formula	theory	remark	contact angle θ [°]
CuPd(110) on Si2N2O(010) (sinoite structure)	ML-r2SCAN+rVV10	this method failed a lab check	87
Na (110) bonded to NbN (110)	ML-r2SCAN+rVV10	this method failed a lab check	0
Cu (001) bonded to O-ended PdCoO2 (0001)	ML-r2SCAN+rVV10	this method failed a lab check	62
Ga (010) bonded to Sr-ended SrHfO3 (010)	ML-r2SCAN+rVV10	this method failed a lab check	103
Pt3Sn (111) bonded to ThO2 (111)	ML-r2SCAN+rVV10	this method failed a lab check	115
Os (0001) bonded to Sc2O3 (110)	ML-r2SCAN+rVV10	this method failed a lab check	126
Pt (001) bonded to Nb-ended Nb2AlC (0001)	ML-r2SCAN+rVV10	this method failed a lab check	0
TiAl (101) bonded to Si-ended RuSi (111)	ML-r2SCAN+rVV10	this method failed a lab check	50